Surrogate-model predictions

Crystal & Functional & Remark & Work of separation [J/m²] \\
\hline
Pm-3m ThRh3(100) on Fm-3m VN(100) & ML-predicted r2SCAN+rVV10 & - & 3.64 \\
Fm-3m NdSe(100) with an I4/m Ti4O5(001) overlayer & ML-predicted r2SCAN+rVV10 & - & 1.47 \\
Pm-3m LaZn(100) on P63mc MgTe(10-10) & ML-predicted r2SCAN+rVV10 & this method failed a lab check: work of separation & 1.02 \\
P-3m1 Mg3Sb2(10-11) on P4/nmm LaOF(101) & ML-predicted r2SCAN+rVV10 & - & 0.77 \\
I4/mmm Cs2HgO2(001) with a P6/mmm LaGa2(0001) overlayer & ML-predicted r2SCAN+rVV10 & this method failed a lab check: work of separation & 0.44 \\
R-3m LiPb(01-12) on P3221 SiO2(10-11) & ML-predicted r2SCAN+rVV10 & this method failed a lab check: work of separation & 1.91 \\
Im-3m Mo(111) with a Pm-3m YZn(111) overlayer & ML-predicted r2SCAN+rVV10 & - & 3.49 \\
P6_3/mmc Dy(10-11) with a R-3c Ni3C(01-12) overlayer & ML-predicted r2SCAN+rVV10 & - & 3.88 \\
Fm-3m BaO(100) on Fm-3m MgS(100) & ML-predicted r2SCAN+rVV10 & - & 0.4 \\
P6_3/mmc Cd(10-10) with a P6/mmm CoSn(10-10) overlayer & ML-predicted r2SCAN+rVV10 & - & 1.94 \\
Pna2_1 ZnGeN2(010) with a C2/m TaSb2(001) overlayer & ML-predicted r2SCAN+rVV10 & this method failed a lab check: work of separation & 2.78 \\
Cmmm BiTi8O7(010) on P-3m1 CaZn2As2(10-11) & ML-predicted r2SCAN+rVV10 & this method failed a lab check: work of separation & 0.84 \\